Surrogate-model predictions

{"formula": "B3 AlAs", "case": "Hf_Al-Te_As", "xc": "ML-estimated HSE06", "E_b (neutral defects, energy released on pairing) [eV]": 0.36}
{"formula": "polar orthorhombic HfO2", "sg": "Pca21", "case": "Li_Hf-Sr_Hf", "xc": "ML-HSE06", "E_b (Li_Hf^0 + Sr_Hf^0 -> (Li_Hf–Sr_Hf)^0, energy released on pairing) [eV]": 1.7}
{"formula": "4H-SiC", "case": "Au_C-F_i", "xc": "ML-estimated HSE06", "E_b (Au_C^- + F_i^- -> (Au_C–F_i)^2-, energy released on pairing) [eV]": 0.63}
{"formula": "bixbyite Sc2O3", "sg": "Ia-3", "case": "diffusion of oxygen-site carbon via oxygen vacancies, q = 0", "xc": "ML-estimated HSE06", "migration barrier [eV]": 1.89}
{"formula": "ZnO", "sg": "P63mc", "case": "N migration by the interstitial mechanism, wurtzite, charge +3", "xc": "surrogate r2SCAN", "migration barrier [eV]": 1.46}
{"formula": "ZnS", "sg": "F-43m", "case": "Mo migration by the interstitial mechanism, zinc-blende, charge 0", "xc": "surrogate HSE06", "migration barrier [eV]": 1.06}
{"formula": "corundum (Al2O3)", "case": "Hf_Al-Y_Al", "xc": "estimated HSE06", "E_b (Hf_Al^- + Y_Al^0 -> (Hf_Al–Y_Al)^-, energy released on pairing) [eV]": 0.87}
{"formula": "diamond cubic Si", "sg": "Fd-3m", "case": "C_i-Cu_i", "xc": "estimated HSE06", "E_b (C_i^0 + Cu_i^+ -> (C_i–Cu_i)^+, energy released on pairing) [eV]": 0.81}
{"formula": "wurtzite GaN", "case": "C_Ga-Ti_Ga", "xc": "ML-predicted HSE06", "remark": "shallow levels aren't counted", "charge-state transition level (+/0) referenced to the VBM [eV]": 2.99}
{"formula": "zinc-blende GaAs", "sg": "F-43m", "case": "C on As's site next to Ta on Ga's site", "xc": "estimated HSE06", "remark": "shallow levels aren't counted", "charge-state transition level (+/0) referenced to the VBM [eV]": 0.89}
{"formula": "beta-Si3N4", "sg": "P63/m", "case": "Nb_Si-Si_N", "xc": "surrogate HSE06", "remark": "shallow levels aren't counted", "charge-state transition level (2+/+) referenced to the VBM [eV]": 2.03}
{"formula": "zircon-type HfSiO4", "sg": "I41/amd", "case": "diffusion of interstitial arsenic, q = 0", "xc": "ML-r2SCAN", "migration barrier [eV]": 0.55}